# Neural-network predictions for known or invented materials (not first-principles results)

* tetragonal Ce₂CaGe₂ (space group P4/mbm): ML-DFT-r2SCAN largest local spin moment inside an integration sphere 1.0 μ_B